Learned estimates of DFT results for possibly hypothetical materials (not simulated directly):

ML-HSE06 hybrid DFT run on SrScRhS4 in Pnma, Li_Sr center (remark: further charges may be stable) finished: ε(1-/0) − Ev = 0.08 eV